These calculated values have been blurred a little, so none is exact.

The lowest energy found at a separation of 4.52 Å relative to the nearest-neighbor pair (charge state 0) that approximate DFT-r2SCAN assigns to a B–Bi defect pair (B_Si–Bi_Si) in silicon-I is 0.21 eV.
For a system consisting of N on Si's site next to Sn on Si's site in diamond cubic Si (Fd-3m), the approximate DFT-r2SCAN lowest energy found at a separation of 4.52 Å relative to the nearest-neighbor pair (charge state +1) is 0.62 eV.
The value we adopt for the approximate DFT-r2SCAN lowest energy found at a separation of 4.33 Å relative to the nearest-neighbor pair (charge state -1) of a C–F defect pair (C_O–F_O) in bixbyite indium oxide is 0.7 eV.
With approximate DFT-r2SCAN, the lowest energy found at a separation of 3.23 Å relative to the nearest-neighbor pair (charge state +2) for O on N's site next to Si on Ga's site in wurtzite GaN (P63mc) is -0.3 eV.
System: an In–Se defect pair (In_Si–Se_Si) in diamond cubic silicon (Fd-3m); functional: approximate DFT-r2SCAN; lowest energy found at a separation of 3.85 Å relative to the nearest-neighbor pair (charge state +1): 0.9 eV.
The short answer is that the approximate DFT-r2SCAN lowest energy found at a separation of 3.61 Å relative to the nearest-neighbor pair (charge state +1) for N on C's site next to Ti on Si's site in 4H-SiC (P63mc) is 0.59 eV.
Using approximate DFT-r2SCAN, we find that the lowest energy found at a separation of 4.93 Å relative to the nearest-neighbor pair (charge state +2) for a F–F defect pair (F_O–F_O) in rhombohedral lanthanum aluminate is about 0.05 eV.
We report the approximate DFT-r2SCAN lowest energy found at a separation of 4.26 Å relative to the nearest-neighbor pair (charge state +2) for a F–Ta defect pair (F_O–Ta_Sn) in tetragonal rutile tin dioxide as about 0.0 eV.
Method: approximate DFT-r2SCAN; property: lowest energy found at a separation of 4.74 Å relative to the nearest-neighbor pair (charge state 0); structure: a F–Y defect pair (F_O–Y_Hf) in monoclinic ordered Hf0.5Zr0.5O2 (Pc, alloy in an ordered configuration); value: 0.07 eV.
The short answer is that the approximate DFT-r2SCAN lowest energy found at a separation of 4.37 Å relative to the nearest-neighbor pair (charge state +2) for a Ge–Ti defect pair (Ge_Al–Ti_Al) in wurtzite aluminum nitride (P63mc) is -0.1 eV.
As for a Ta–vacancy defect pair (Ta_W–V_S) in 2H-tungsten disulfide (P63/mmc), the lowest energy found at a separation of 5.06 Å relative to the nearest-neighbor pair (charge state -1) with approximate DFT-r2SCAN comes out at -0.18 eV.
For the lowest energy found at a separation of 4.77 Å relative to the nearest-neighbor pair (charge state +1) for a F–Ti defect pair (F_O–Ti_Hf) in monoclinic hafnium oxide, the approximate DFT-r2SCAN value is about 0.10 eV.
Applied to In on Ga's site next to P on N's site in wurtzite GaN (P63mc), approximate DFT-r2SCAN gives the lowest energy found at a separation of 3.23 Å relative to the nearest-neighbor pair (charge state 0) as about -0.4 eV.
